Learned estimates of DFT results

At the ML-r2SCAN level, tetragonal TiAlSbO6 (space group P42nm) shows a maximum energy harvesting figure of merit of 0.82 GPa.